At the ML-r2SCAN+rVV10 with HSE06 band edges level, the Cu3Au (111)–1L-Sb2Te3 interface (remark: this method failed a lab check) shows an electron barrier of -0.26 eV.
At the ML-r2SCAN+rVV10 with HSE06 band edges level, the ZrN (100)–1L-HfS2 interface (remark: this method failed a lab check) shows an electron barrier of 0.22 eV.